# Properties predicted by machine learning (not first-principles results)

ML-r²SCAN run on NaMn(SCN)3 (space group P21/c) finished: largest local spin moment inside an integration sphere = 4.1 μ_B
ML-r2SCAN+rVV10 run on trigonal Gd7FeI12 (space group P3m1, #156) finished: K/G = 1.6